Neural-network predictions (not simulated directly)

* a-Zr0.7Sm0.3O1.85 on GaN: ML-r²SCAN with hybrid band edges (remark: a learned potential made the glass; this method failed a lab check; 4f levels left out) electron injection barrier 1.40 eV
* a-Ti0.8La0.2S1.38N0.35 on 4H-SiC: ML-r²SCAN with hybrid band edges (remark: a learned potential made the glass; this method failed a lab check) electron injection barrier -0.20 eV